{"formula": "a-Sn₁₉.₈La₁₆.₂O₆₄", "xc": "ML-DFT (r2SCAN)", "remark": "a learned potential made the glass", "static dielectric constant ε_0": 18}